ML estimates for materials that may not exist (not simulated directly)

Task: estimate the ML-r2SCAN+rVV10 result for CeThO4 in P63mc.
Answer: G 80 GPa

Task: estimate the ML-r2SCAN with HSE06 band edges result for an O_i center in Hg2Ti3O8 in C2/c (remark: further charges may be stable).
Answer: transition level ε(−/0) measured from the VBM 2.04 eV

Q: What does ML-r2SCAN give for SnSb2O4 in Pbcm?
A: The static dielectric constant is 18.1.

Q: What does ML-r2SCAN+U give for the tantalum–nickel anti-site defect pair in NiTa2Te6 in Pbcn (charge: 0)?
A: The ΔE for site exchange of a nearby atom pair is 1.92 eV.

Task: estimate the ML-r2SCAN result for C6H5NO7PbS in P-1 (T = 300 K).
Answer: kL (no isotope scattering) 0.95 W/(m·K)

Q: What does ML-HSE06 give for AuSb3Pb in P21/m?
A: The predicted E_gap is 0.00 eV.

Task: estimate the ML-r2SCAN+rVV10 result for Mg(0001) bonded to baryte-structured BaSO4(100) (remark: this method failed a lab check).
Answer: interfacial cleavage energy 0.41 J m⁻²

Task: estimate the ML-r2SCAN+rVV10 result for the PtTe/ML MoSe2 contact.
Answer: unrelaxed work of separation W_sep 0.33 J m⁻²

Task: estimate the ML-r2SCAN result for Ti4Co2Sb3 in Amm2.
Answer: G 55 GPa

Q: What does ML-r2SCAN+rVV10 give for Cu(111) bonded to rock salt-structured ScN(001) (remark: this method failed a lab check)?
A: The interfacial cleavage energy is 1.56 J m⁻².

Q: What does ML-r2SCAN+rVV10 give for Mo3B2(201) [P4/mbm] on a SrBiO3(10-1) [P21/c] substrate (remark: this method failed a lab check)?
A: The work of separation (WoS) is 3.30 J m⁻².

Task: estimate the ML-r2SCAN+rVV10 result for non-crystalline Sr19Ti13.9Nb5.8O61.3 (remark: a learned potential made the glass).
Answer: Young's modulus of elasticity 70 GPa